# Machine-learning estimates for possibly hypothetical materials (not calculations)

When RbMgSe4 [#19] is calculated with ML-r2SCAN+rVV10, the estimated change in the smallest direct energy gap per unit volumetric strain is 0.45 eV.